# Properties predicted by machine learning (not first-principles results)

Crystal  Functional  Remark  Work of adhesion (limited to the metal's work of cohesion) [J/m²]
K(110)–YTaO4(010) (M′-fergusonite type) interface  ML-r2SCAN+rVV10  this method failed a lab check  0.25
Mo(110)–NaCl(110) (rock salt type) interface  ML-r2SCAN+rVV10  this method failed a lab check  0.7
Os(0001)–Ta-terminated Ta2AlC(0001) (211 MAX type) interface  ML-r2SCAN+rVV10  this method failed a lab check  6
W(110) on LaScO3(001) (orthorhombic perovskite structure)  ML-r2SCAN+rVV10  this method failed a lab check  2.1
Zr(0001)–SrHfO3(001) (orthorhombic perovskite type) interface  ML-r2SCAN+rVV10  this method failed a lab check  2.2
CuPd(110)–KCl(001) (rock salt type) interface  ML-r2SCAN+rVV10  this method failed a lab check  0.5
Pb(001)–ZrN(110) (rock salt type) interface  ML-r2SCAN+rVV10  this method failed a lab check  0.9
Bi(0001)–Si-terminated W5Si3(110) (W5Si3 type) interface  ML-r2SCAN+rVV10  this method failed a lab check  0.6
Ir(111)–SrF2(110) (fluorite type) interface  ML-r2SCAN+rVV10  this method failed a lab check  0.5
Cu3Au(111)–YF3(001) (β-YF3 type) interface  ML-r2SCAN+rVV10  this method failed a lab check  0.6
Cu3Au(111)–MgB2(10−11) (aluminium diboride type) interface  ML-r2SCAN+rVV10  this method failed a lab check  2.7
Ga(010)–PbO(001) (litharge type) interface  ML-r2SCAN+rVV10  this method failed a lab check  0.46
Sn(100)–HfSi(111) (FeB type) interface  ML-r2SCAN+rVV10  this method failed a lab check  1.2
Ga(010)–SnO2(110) (rutile type) interface  ML-r2SCAN+rVV10  this method failed a lab check  1.7
Ag(001)–Ti-terminated TiB2(0001) (aluminium diboride type) interface  ML-r2SCAN+rVV10  this method failed a lab check  2.6
Rh(001)–Si-terminated RuSi(111) (caesium chloride type) interface  ML-r2SCAN+rVV10  this method failed a lab check  4.6
Ir(001)–TaN-terminated Ta2N(10−11) (ε-Fe2N type) interface  ML-r2SCAN+rVV10  this method failed a lab check  4.3
CoAl(110)–Ta3N5(011) (pseudobrookite type) interface  ML-r2SCAN+rVV10  this method failed a lab check  1.8
Sn(100)–Ta2B(101) (CuAl2 type) interface  ML-r2SCAN+rVV10  this method failed a lab check  1.2
Co(0001)–YPO4(100) (zircon type) interface  ML-r2SCAN+rVV10  this method failed a lab check  0.9
CuPd(110) on Ti-ended Ti2SnC(0001) (211 MAX structure)  ML-r2SCAN+rVV10  this method failed a lab check  3.9
V(110)–LaB6(111) (calcium hexaboride type) interface  ML-r2SCAN+rVV10  this method failed a lab check  3.5
Ga(010)–Si-terminated RuSi(111) (caesium chloride type) interface  ML-r2SCAN+rVV10  this method failed a lab check  2.2
Hf(0001) on HfSiO4(101) (zircon structure)  ML-r2SCAN+rVV10  this method failed a lab check  2.0
Ni(111) on B2O3(01−11) (trigonal boria structure)  ML-r2SCAN+rVV10  this method failed a lab check  0.6
Ta(110)–WSi2(110) (molybdenum disilicide type) interface  ML-r2SCAN+rVV10  this method failed a lab check  5
Os(0001)–Ta-terminated Ta2N(0001) (ε-Fe2N type) interface  ML-r2SCAN+rVV10  this method failed a lab check  6
Al(001)–LiGaO2(010) (β-NaFeO2 type) interface  ML-r2SCAN+rVV10  this method failed a lab check  1.8
Pt(001)–Ti-terminated Ti2SC(0001) (211 MAX type) interface  ML-r2SCAN+rVV10  this method failed a lab check  4.9
Bi(0001)–ZrO2(210) (polar orthorhombic hafnia structure) interface  ML-r2SCAN+rVV10  this method failed a lab check  0.47
K(110)–TeO2(100) (paratellurite type) interface  ML-r2SCAN+rVV10  this method failed a lab check  0.27
AgMg(110)–TiO2(001) (anatase structure) interface  ML-r2SCAN+rVV10  this method failed a lab check  1.4